Neural-network predictions for real and hypothetical materials (not simulated directly)

Compound, Space group, Case, Functional, Remark, Result
orthorhombic Cu₂Si₂O₅, No. 37, -, ML-r2SCAN+U, -, mean electron effective mass 0.8 electron masses
SnBi2Se4, R-3m, (10-14) surface, ML-r2SCAN+rVV10, -, ionization potential 4.9 eV
(011̄2)-oriented rhombohedral Mg₇V₄O₁₇ surface, No. 166, -, ML-r²SCAN, -, ionization potential 7.1 eV
"β-(Al₀.₇₅In₀.₂₅)₂O₃/β-Al₀.₅In₀.₂₅Ga₁.₂₅O₃ heterostructure, coherently strained to (010)-oriented β-Al₁.₂₅In₀.₂₅Ga₀.₅O₃", -, -, an ML model of a dielectric-dependent hybrid with spin–orbit coupling, this method failed a lab check, hole barrier from the first layer into the second -0.3 eV
"amorphous silicon-hydrogen (82 at.% Si and 18 at.% H, mass density 2.163 g cm⁻³)", -, -, ML-r2SCAN+rVV10, a learned potential made the glass, formation energy 0.2 eV/atom
Te5O4F22, I41/a, -, ML-HSE06, -, predicted band gap 5.3 eV
(010)-oriented orthorhombic PtRuGe₈F₂₄ surface, No. 38, -, ML-r2SCAN+rVV10, -, ionization potential 6.5 eV
BaSO₄(001) (baryte structure)–Cu(001) interface, -, -, ML-r2SCAN+rVV10 with HSE06 band edges, -, electron barrier 3.9 eV
"amorphous silicon boron oxynitride (B/(Si+B) = 0.28, N/(N+O) = 0.45)", -, -, ML-r2SCAN+rVV10, a learned potential made the glass, Young's modulus 122 GPa
(001)-oriented tetragonal CaBeBr₄ surface, No. 141, -, ML-r2SCAN+rVV10, -, ionization potential 7.6 eV
tetragonal Ge₃ZrO₈, No. 121, "Ge/Zr site exchange, charge: 0", ML-r²SCAN, -, energy to exchange two nearby atoms 1.6 eV
(101)-oriented tetragonal copper indium ditelluride surface, No. 122, -, ML-r²SCAN, -, surface energy 0.4 J/m²
AuCu3-type TmIn₃(100) covered by monoclinic V₂O₅(001), -, -, ML-r2SCAN+rVV10, this method failed a lab check, work of separation 3.1 J/m²
tetragonal Sr₃₀Sb₆Te₁₅As₄, No. 76, -, ML-HSE06, -, predicted band gap 1.5 eV
monoclinic NaGaGe₂Te₃Se, No. 4, temperature: 300, ML-r²SCAN, -, mean lattice thermal conductivity with one isotope of each element at 300 K by the Boltzmann equation in r2SCAN 0.7 W/(m K)
trigonal Mg₂Ga₂Se₅, No. 164, -, ML-r2SCAN+rVV10, without LO-TO splitting, highest zone-center phonon frequency 350 cm⁻¹
tetragonal Mg₇In₈P₄Rh₁₀, No. 139, -, ML-r²SCAN, -, bulk modulus 108 GPa
Cs2NaBF6, Fm-3m, at 300 K, ML-r²SCAN, -, isotopically pure lattice thermal conductivity 1.3 W/(m K)
"cubic Ca₃SnO(100) with a TiSi₂(010) [Fddd] overlayer, lattice match 3", -, -, ML-r2SCAN+rVV10 with HSE06 band edges, this method failed a lab check, electron barrier 0.7 eV
NbSe₂ contact to monolayer PbI₂, -, -, ML-r2SCAN+rVV10 with HSE06 band edges, this method failed a lab check, electron barrier 1.5 eV
orthorhombic CrAu₁₄Sn, No. 38, -, ML-r²SCAN, -, plasma frequency 5.2 eV
tetragonal C₆H₁₄N₂, No. 113, -, ML-r2SCAN+rVV10, -, hole mass 4 m_e
trigonal Cs₂GdPu₂PaO₁₂, No. 156, -, ML-r²SCAN, -, hole mass 5 m_e
monoclinic C₁₉H₁₉FeN, No. 4, C-site vacancy (VC), ML-HSE06, further charges may be stable, transition level above valence band (+1/0) 0.2 eV